Learned estimates of DFT results for possibly hypothetical materials

ML-HSE06+SOC run on Al0.125Ga0.875As/ZnSe on Al0.6875Ga0.3125P(001) (remark: this method failed a lab check) finished: valence band lineup (Al0.125Ga0.875As measured from ZnSe) = 0.91 eV